At the ML-r2SCAN+U+rVV10 level, CoZrCl6 (C2/c) shows an average electron effective mass of 16 m₀. According to ML-r²SCAN, the (110) surface of tetragonal InNbO4 (indium niobate) (I41) has a VBM depth below vacuum of 7.5 eV. According to an ML model of the study of a defect (r2SCAN+rVV10, against HSE06's band edges), a H_i center in monoclinic NaAgSnS3 (Cc) (remark: further charges may be stable) has a ΔH_f of the defect at E_F = E_VBM + E_g/2 in its most favorable growth limit of 1.0 eV. At the ML-r²SCAN level, orthorhombic SrNdCuS3 (Pnma) shows an electronic contribution to the dielectric constant from r2SCAN of 6.3. According to ML-HSEsol, triclinic ordered Sr2Cd0.125Zn0.875As2 (P1) has a predicted electronic band gap of 1.2 eV. According to ML-r2SCAN+rVV10 with HSE06 band edges, Sc2Si2O7(111) with a Pb(111) overlayer has a Schottky barrier Φ_n of 2.0 eV. At the ML-r²SCAN level, rhombohedral CrMoCoZr (R-3m) shows a shear modulus G of 74 GPa. At the ML-r2SCAN+rVV10 level, tetragonal Cu2S(101) on a trigonal BaZnO2(10-12) substrate, fit 2 (remark: this method failed a lab check) shows an interfacial work of separation of 1.2 J m⁻². At the ML-r2SCAN with HSE06's shift level, glassy Al0.51Hf0.29Sc0.2O0.71N0.63 (remark: a learned potential made the glass; this method failed a lab check) shows a predicted Tauc-plot optical bandgap of 3.8 eV. According to ML-r2SCAN+rVV10, trigonal ordered HgSe0.75S0.25 (P3221) (at 300 K) has a lattice contribution to thermal conductivity in the isotopically pure limit of 0.6 W/mK. According to ML-r²SCAN, hexagonal ErIr2Zn (P63/mmc) has a r2SCAN plasma frequency of 3.3 eV. At the ML-r²SCAN level, trigonal Li4YSb3S7 (P-3m1) (remark: without LO-TO splitting) shows a highest phonon wavenumber at q = 0 (without LO–TO splitting) of 380 cm-1. At the ML-r²SCAN level, cubic Tl4CdU3O12 (Im-3m) (at 300 K) shows a lattice contribution to thermal conductivity in the isotopically pure limit of 1.7 W/mK. At the ML-r2SCAN+D4 level, ZrMnAu2 (F-43m) shows a bulk modulus B_0 of 138 GPa. At the ML-r2SCAN with HSE06 band edges level, V3Pt on GaN(000-1) (remark: this method failed a lab check) shows a Schottky barrier Φ_n of 1.1 eV. At the ML-r²SCAN level, trigonal Tl4As2O7 (P-3m1) (remark: without LO-TO splitting) shows a highest phonon wavenumber at q = 0 (without LO–TO splitting) of 839 cm-1. According to ML-r2SCAN+rVV10, glassy Se57S17Ta17Si9 (remark: a learned potential made the glass) has a modulus of elasticity of 21 GPa. At the ML-r2SCAN, over all directions level, rhombohedral Ge2OS (R3m) shows an average electron effective mass of 0.5 m₀. According to ML-r²SCAN, tetragonal Hf2BAs3 (P-4m2) has a formation energy from the elements of -0.7 eV atom⁻¹. According to ML-HSE06 with spin–orbit coupling, the In0.375Ga0.625As0.5625Sb0.4375–Al0.25Ga0.75As0.3125P0.6875 heterointerface, pseudomorphic on AlAs0.25Sb0.75(001) (remark: this method failed a lab check) has a barrier height for electrons going from In0.375Ga0.625As0.5625Sb0.4375 to Al0.25Ga0.75As0.3125P0.6875 of 0.2 eV. At the ML-HSE06 level, glassy Se46As40Si14 (remark: a learned potential made the glass) shows a predicted energy gap excluding band tails of 2.3 eV. According to ML-r2SCAN+rVV10, rhombohedral NiSc7Br12 (R-3) has an average electron effective mass of 4 m₀. At the ML-r²SCAN level, glassy S50As29Te21 (remark: a learned potential made the glass) shows a DC dielectric constant of 13. According to an ML model of a learned potential, glassy S79Ga11Sb10 has a mass density (ρ) of 2.9 g/cm³.